Values estimated by a neural network for possibly hypothetical materials:

With ML-r²SCAN+rVV10 with HSE06 band edges, we obtain for monoclinic NdCuS2(001) with a cubic Fe(110) overlayer (remark: this method failed a lab check; 4f levels left out) an n-type Schottky barrier height of 0.86 eV.

With ML-r²SCAN+rVV10 with HSE06 band edges, we obtain for tetragonal BaHfN2(001) with a bcc Nb(110) overlayer (remark: this method failed a lab check) an n-type Schottky barrier height of 0.32 eV.

With ML-r²SCAN+rVV10 with HSE06 band edges, we obtain for Cmcm LaRh(010) on P-4m2 Ga2AsP(100) [zincblende (110)] (remark: this method failed a lab check) an n-type Schottky barrier height of 1.11 eV.

Calculations on rhombohedral CuAlO2(01-12) with a TiSi2(021) [Cmcm] overlayer with ML-r²SCAN+rVV10 with HSE06 band edges (remark: this method failed a lab check) yield an n-type Schottky barrier height of 1.57 eV.

Calculations on Gd2S3(110) [Ia-3] with a hexagonal LaGa2(10-11) overlayer with ML-r²SCAN+rVV10 with HSE06 band edges (remark: this method failed a lab check; 4f levels left out) yield an n-type Schottky barrier height of 0.50 eV.

With ML-r²SCAN+rVV10 with HSE06 band edges, we obtain for cubic SrF2(111) with a face-centered cubic Ag(111) overlayer (remark: this method failed a lab check) an n-type Schottky barrier height of 3.46 eV.

Calculations on Pm-3m YMg(100) on R-3m Tl2O(0001) with ML-r²SCAN+rVV10 with HSE06 band edges (remark: this method failed a lab check) yield an n-type Schottky barrier height of -0.19 eV.

Calculations on cubic CdSe(110) with a cubic TbHg(100) overlayer with ML-r²SCAN+rVV10 with HSE06 band edges (remark: this method failed a lab check; 4f levels left out) yield an n-type Schottky barrier height of -0.35 eV.